Estimated by a model fitted to DFT

Q: What does ML-r2SCAN+rVV10 give for Cmcm Pd3S(001) on Pm-3m Cu3Au(111)?
A: The work of separation is 2.33 J/m2.